Rough figures, taken from calculations and perturbed at random.

If approximate r²SCAN is used for Cl$_{i}$ migration in hexagonal AlN (aluminum nitride) (P6$_{3}$mc, wurtzite, -1 charge state) (remark: r2SCAN's barrier changed by +0.32 eV from the smaller supercell to the larger, so it may not be converged in the cell's size), the resulting upper limit of the migration energy for three-dimensional diffusion is about 2.52 eV.
The approximate r²SCAN functional places the upper limit of the migration energy for three-dimensional diffusion for Co$_{i}$ migration in tetragonal ZrSiO$_{4}$ (I4$_{1}$/amd, zircon-type, +1 charge state, unpaired electrons: 2) (remark: By the program's test, r2SCAN's top is a crossing of two electronic states, and not a smooth saddle) at 2.88 eV.
Modelling Co$_{i}$ migration in orthorhombic Si$_{2}$N$_{2}$O (Cmc2$_{1}$, orthorhombic, +1 charge state, unpaired electrons: 2) with approximate r²SCAN, one finds that the (1 0 0) in-plane migration barrier (upper bound) is about 2.6 eV.
The approximate r²SCAN value of the upper limit of the migration energy for three-dimensional diffusion for Cl migration by the interstitial mechanism in HfSiO4 (I41/amd, zircon-type, charge +1) (remark: The lowest form's or the saddle's largest moves, in the smaller cell and then in HSE06, add up to over 0.8 Å, so HSE06's value is less sure) is 1.07 eV.
Going by approximate r²SCAN, the upper limit of the migration energy for three-dimensional diffusion for B$_{i}$ migration in hexagonal Ti (P6$_{3}$/mmc, hcp) should be about 1.63 eV.
With the approximate r²SCAN functional, the upper limit of the migration energy for three-dimensional diffusion for H$_{i}$ migration in orthorhombic HfO$_{2}$ (hafnium oxide) (Pca2$_{1}$, polar orthorhombic, -1 charge state) works out to about 2.01 eV.
Approximate r²SCAN | W migration by the interstitial mechanism in InGaAs2 (P-4m2, ordered zinc-blende, charge +2, unpaired electrons: 2) (remark: The search reached its limit of time before it had tried every likely hop, so a lower path is likelier than usual; If the spin changes on the way, to 4 unpaired electrons, the barrier in HSE06 could be as low as 0.90 eV) | upper limit of the migration energy for three-dimensional diffusion | 0.81 eV
Applied to diffusion of the S$_{O}$-V$_{O}$ complex in tetragonal GeO$_{2}$ (P4$_{2}$/mnm, rutile, +2 charge state), approximate r²SCAN gives the upper limit of the migration energy for three-dimensional diffusion as about 2.4 eV.
Approximate r²SCAN predicts the upper limit of the migration energy for three-dimensional diffusion for Co$_{i}$ migration in rhombohedral LaAlO$_{3}$ (lanthanum aluminum oxide) (R$\bar{3}$c, rhombohedral, +1 charge state) (remark: At the highest saddle the closed shell isn't the lowest electronic state; If the spin changes on the way, to 2 unpaired electrons, the barrier in r2SCAN could be as low as 1.99 eV; If the spin changes on the way, to 2 unpaired electrons, the barrier in HSE06 could be as low as 1.74 eV) to be about 3.11 eV.
Method: approximate r²SCAN; property: upper limit of the migration energy for three-dimensional diffusion; structure: C$_{i}$ migration in monoclinic Al$_{2}$O$_{3}$ (aluminum oxide) (C2/m, θ-phase, -2 charge state); value: about 3.50 eV.
When diffusion of the Sr$_{Hf}$-V$_{Hf}$ complex in orthorhombic HfO$_{2}$ (hafnium oxide) (Pca2$_{1}$, polar orthorhombic, -6 charge state) is treated with approximate r²SCAN, the upper limit of the migration energy for three-dimensional diffusion is 4.5 eV.
For Br$_{i}$ migration in tetragonal SnO$_{2}$ (tin oxide) (P4$_{2}$/mnm, rutile, -1 charge state) (remark: In r2SCAN a form with the displaced host atom further from the guest, or the host further rearranged, lies up to 0.5 eV below the lowest compact form), we find the approximate r²SCAN upper limit of the migration energy for three-dimensional diffusion to be about 0.4 eV.
Note on Sb$_{i}$ migration in monoclinic InGaZnO$_{4}$ (indium gallium zinc oxide) (P2/m, ordered crystalline, +3 charge state) (remark: In r2SCAN a form with the displaced host atom further from the guest, or the host further rearranged, lies up to 0.3 eV below the lowest compact form): (0 0 1) in-plane migration barrier (upper bound) with approximate r²SCAN is 1.16 eV.
The upper limit of the migration energy for three-dimensional diffusion that approximate r²SCAN assigns to Hf migration by the interstitial mechanism in ZrO2 (P21/c, monoclinic, charge +4) is about 2.3 eV.
Method: approximate r²SCAN; property: upper limit of the migration energy for three-dimensional diffusion; structure: diffusion of the Mg$_{Ti}$-V$_{Ti}$ complex in tetragonal TiO$_{2}$ (titanium oxide) (I4$_{1}$/amd, anatase, -6 charge state) (remark: The guest and the vacancy have formal charges of one sign, so they may repel, and be kept together only by the definition); value: about 2.5 eV.
